Calculated results with some random noise added

* zinc-blende GaAs, complex of Ga substituting for As and Sn in place of one Ga atom: approximate HSE06 (remark: Ga_As–Sn_Ga(0) can rearrange into a lower defect; Ga_As–Sn_Ga(-1) can rearrange into a lower defect) transition level above valence band (0/-1) 0.34 eV
* bixbyite In2O3 [Ia-3], single Mo atom replacing In in the first coordination shell of one C atom in place of a host O atom: approximate HSE06 (remark: C_O–Mo_In(+6) has rearranged away from the named sites; C_O–Mo_In(+6) may not be converged; the host may rearrange around C_O–Mo_In(+6); a level of C_O–Mo_In may be missing) transition level above valence band (+6/+3) 0.85 eV
* 4H-SiC [P63mc], nearest-neighbour configuration of substitutional Be on the Si site and substitutional B on the C site: approximate HSE06 (remark: B_C–Be_Si can rearrange into a lower defect) -1/-2 level, VBM-referenced 1.84 eV
* zinc-blende ZnSe, N_Se-N_Se complex: approximate HSE06 (remark: the host may rearrange around N_Se–N_Se(+2)) +3/+2 thermodynamic level (from VBM) 0.47 eV
* diamond cubic Si [Fd-3m], Au occupying one Si site in the first coordination shell of B occupying one Si site: approximate HSE06 (remark: at or just beyond a band edge in HSE06) thermodynamic +2/+1 level above the valence band -0.4 eV
* monoclinic HfO2, S substituting for O beside substitutional S on the O sublattice: approximate HSE06 (remark: the host may rearrange around S_O–S_O(+8); S_O–S_O(+8) may not be converged; S_O–S_O(+6) may not be converged; the host may rearrange around S_O–S_O(+6); a level of S_O–S_O may be missing) thermodynamic +8/+6 level above the valence band 0.37 eV
* α-Al2O3 [R-3c], C substituting for Al adjacent to Ga at a site normally held by Al: approximate HSE06 thermodynamic +3/+2 level above the valence band 0.46 eV
* wurtzite GaN [P63mc], nearest-neighbor pair of a H atom at an interstitial site and Fe on the Ga site: approximate HSE06 +1/0 thermodynamic level (from VBM) 1.44 eV
* crystalline InGaZnO4, with Ga and Zn ordered in rows, Sn_Ga substitutional defect immediately neighbouring one O atom in an interstitial position: approximate HSE06 (remark: Sn_Ga–O_i(+1) is lower with its parts further apart) transition level above valence band (+1/-1) 1.88 eV
* HfZrO4 [Pc], Mg_Hf-V_O pair, an ordered alloy: approximate HSE06 -1/-2 level relative to the VBM 4.09 eV
* α-quartz SiO2, one Zr atom in place of a host Si atom as a nearest neighbour of interstitial Li: approximate HSE06 position of the +1/0 level above the VBM 5.35 eV
* cubic Y2O3, substitutional Cl on the O sublattice: approximate HSE06 ε(0/-1) − E_V 5.39 eV
* monoclinic Ga2O3, Sn_Ga-Ti_Ga complex: approximate HSE06 +2/+1 charge-state transition energy above the VBM 3.02 eV